Surrogate-model predictions

formula  space group  case  theory  remark  result
AlN (aluminium nitride)  -  As-for-N substitution adjacent to interstitial vanadium  surrogate HSE06 hybrid DFT  shallow levels aren't counted  E(3+/2+) - E_VBM 1.71 eV
monoclinic HfO2  P21/c  C on O's site next to interstitial Fe  ML-estimated HSE06 hybrid DFT  shallow levels aren't counted  E(1−/2−) - E_VBM 4.45 eV